These calculated values have been blurred a little, so none is exact

crystal & symmetry & case & theory & equilibrium binding energy at the valence band's top [eV] \\
\hline
wurtzite AlN & P63mc & complex of the Li_Al substitutional defect and a single S atom replacing N at nearest-neighbour separation & approximate HSE06 & 0.77 \\